Q: What does ML-r²SCAN give for CrAuF [Pmn21]?
A: The ZPVE is 34 meV per atom.

Q: What does ML-r²SCAN give for Ba$_{2}$LuO$_{3}$ (barium lutetium oxide) [#71]?
A: The ZPVE is 38 meV per atom.

Task: estimate the ML-r²SCAN result for NH$_{4}$Cd$_{2}$F$_{5}$ [#62].
Answer: ZPVE 136 meV per atom

Q: What does ML-r²SCAN give for Zn$_{2}$V$_{2}$O$_{7}$ (zinc vanadium oxide) [#12]?
A: The ZPVE is 69 meV per atom.

Task: estimate the ML-r²SCAN result for Sr2ThH8 [No. 71].
Answer: ZPVE 127 meV per atom

Q: What does ML-r²SCAN give for CuCr$_{2}$Te$_{4}$ (copper chromium telluride) [#10]?
A: The ZPVE is 25 meV per atom.

Q: What does ML-r²SCAN give for Tm$_{2}$Ge$_{2}$O$_{7}$ [#227]?
A: The ZPVE is 72 meV per atom.

Task: estimate the ML-r²SCAN+U result for V$_{2}$TaTbAc$_{2}$O$_{15}$ [#8].
Answer: ZPVE 68 meV per atom

Task: estimate the ML-r²SCAN result for AlB$_{4}$ (aluminum boride) [#148].
Answer: ZPVE 111 meV per atom

Q: What does ML-r²SCAN+rVV10 give for RbKYb$_{2}$P$_{2}$ (rubidium potassium ytterbium phosphide) [#99]?
A: The ZPVE is 23 meV per atom.

Task: estimate the ML-r²SCAN result for Y$_{3}$Bi$_{5}$O$_{12}$ (yttrium bismuth oxide) [#217].
Answer: ZPVE 53 meV per atom

Q: What does ML-r²SCAN+U give for Sr2CoTaO6 [No. 225]?
A: The ZPVE is 64 meV per atom.

Q: What does ML-r²SCAN+rVV10 give for AgHg$_{2}$AlSe$_{4}$ (silver mercury aluminum selenide) [#121]?
A: The ZPVE is 25 meV per atom.

Q: What does ML-r²SCAN give for Tb2Cu(SO4)2(TeO3)2 [P-1]?
A: The ZPVE is 79 meV per atom.

Q: What does ML-r²SCAN give for NiY$_{3}$BS$_{7}$ [#173]?
A: The ZPVE is 45 meV per atom.

Task: estimate the ML-r²SCAN result for CsBO$_{2}$ [#227].
Answer: ZPVE 90 meV per atom